Machine-learning estimates for known or invented materials (not calculations):

Calculations on a V_B^0 center in BiGa2Al(BO3)4 (space group C2) (B-rich) with ML-r²SCAN yield an unrelaxed formation energy E_f of 11.1 eV. Calculations on a V_Pd^0 center in intermetallic ScPdBi (space group F-43m) (Pd-rich) with ML-r²SCAN yield an unrelaxed formation energy E_f of 1.52 eV. With ML-r²SCAN, we obtain for a V_F^0 center in RaAgSeF (space group P4/nmm) (F-rich) an unrelaxed formation energy E_f of 6.5 eV. With ML-r²SCAN, we obtain for a V_Rh^0 center in intermetallic ZrRhSn (space group P-62c) (Rh-rich) an unrelaxed formation energy E_f of 2.44 eV. With ML-r²SCAN, we obtain for a V_P^0 center in yttrium ruthenium phosphide (YRu4P2) (space group P4_2/mnm) (P-rich) an unrelaxed formation energy E_f of 4.21 eV. With ML-r2SCAN+rVV10, we obtain for a V_Bi^0 center in rubidium holmium bismuth telluride (Rb4Ho3BiTe8) (space group R-3m) (Bi-rich) an unrelaxed formation energy E_f of 4.15 eV. Calculations on a V_K^0 center in K2Sc2As2O (space group I4/mmm) (K-rich) with ML-r²SCAN yield an unrelaxed formation energy E_f of 2.10 eV. With ML-r²SCAN, we obtain for a neutral Pd vacancy in CoPdGa2 (space group P4/mmm) (Pd-rich) an unrelaxed formation energy E_f of 1.08 eV.